(101)-oriented AgBS2O8 surface [P4/ncc], from the bulk band edges | ML-hybrid DFT (HSE06) | E_vac − E_VBM 8.71 eV